# A fitted model's guesses (not first-principles results)

crystal; symmetry; system; functional; remark; result
P63/mmc MoS2(0001) on Fm-3m GeTe(110); -; -; ML-r2SCAN+rVV10 with HSE06 band edges; -; valence offset (film less substrate) -1.0 eV
monolayer GaSe on AuAl2(111); -; -; ML-r2SCAN+rVV10; -; unrelaxed work of separation 0.3 J/m²
amorphous (P2O5)0.486(Ta2O5)0.383(TiO2)0.131; -; -; ML-r2SCAN+rVV10; a learned potential made the glass; formation energy -2.7 eV/atom
rubidium neptunium plutonium telluride Rb2NpPuTe4; P2/m, no. 10; -; ML-hybrid DFT (HSE06); -; electronic permittivity 6.0
CaGe2RhO6; P1, no. 1; -; ML-hybrid DFT (HSE06); -; electronic permittivity 4.1
Fm-3m NaBr(100) on Ia-3 AgSbF6(110); -; -; ML-r2SCAN+rVV10 with HSE06 band edges; -; valence offset (film less substrate) 1.2 eV
Be2(BO3)(NO3); P1; -; ML-DFT (r2SCAN); -; bulk modulus 55 GPa
amorphous Si38Sb20Te42 (at.%); -; -; ML-hybrid DFT (HSE06); a learned potential made the glass; estimated gap without tail states 1.5 eV
LiCa2Mg2AlN4; P-1, no. 2; -; ML-DFT (r2SCAN); -; electronic permittivity by r2SCAN 4.9
NaVP2Se6; C2; (130) surface; ML-r2SCAN+rVV10; -; ionization energy 5.5 eV
intermetallic Pt2CoSn; Imm2, no. 44; pair of Co_Pt and Pt_Co antisite defects, charge: 0; ML-DFT (r2SCAN); -; energy to exchange two nearby atoms 0.2 eV
amorphous (SiO2)0.49(Al2O3)0.224(B2O3)0.136(GeO2)0.15; -; -; ML-r2SCAN+rVV10; a learned potential made the glass; density 2.6 g/cm³